A fitted model's guesses for possibly hypothetical materials (not first-principles results):

compound, functional, remark, density [g/cm³]
amorphous In0.28W0.25Sn0.24Ga0.23O2, ML-r²SCAN+rVV10, a learned potential made the glass, 6.40
amorphous La0.87Hf0.13Ox, ML-r²SCAN+rVV10, a learned potential made the glass, 6.63
amorphous gallium indium oxide (Ga0.59In0.41O1.5), ML-r²SCAN+rVV10, a learned potential made the glass, 5.99
Ni0.69Zn0.31 glass, ML-r²SCAN, a learned potential made the glass, 8.77
amorphous Zr0.44Al0.35P0.21O1.93, ML-r²SCAN+rVV10, a learned potential made the glass, 4.01
amorphous Zn0.64Li0.2Mg0.16O0.9, ML-r²SCAN+rVV10, a learned potential made the glass, 4.58
amorphous Te0.5Se0.38Ge0.12, ML-r²SCAN+rVV10, a learned potential made the glass, 5.05
amorphous Al71C16Y13 oxide, ML-r²SCAN+rVV10, a learned potential made the glass, 3.45
amorphous Cu61Ga39 oxynitride with 25% N, ML-r²SCAN+rVV10, a learned potential made the glass, 5.29
amorphous In0.58Sn0.36Si0.06O1.71, ML-r²SCAN+rVV10, a learned potential made the glass, 6.52
amorphous Hf0.47Zr0.41Si0.12Ox, ML-r²SCAN+rVV10, a learned potential made the glass, 6.99
amorphous Bi0.63Zn0.37O1.32, ML-r²SCAN+rVV10, a learned potential made the glass, 7.73
amorphous Hf0.76La0.1Al0.08Si0.06Ox, ML-r²SCAN+rVV10, a learned potential made the glass, 8.33
amorphous Zr0.55Al0.34Y0.11O1.78, ML-r²SCAN+rVV10, a learned potential made the glass, 4.82
amorphous Sr0.84Ti0.16Ox, ML-r²SCAN+rVV10, a learned potential made the glass, 4.34
amorphous In0.6Zn0.22Pb0.1Ga0.08O1.34, ML-r²SCAN+rVV10, a learned potential made the glass, 6.72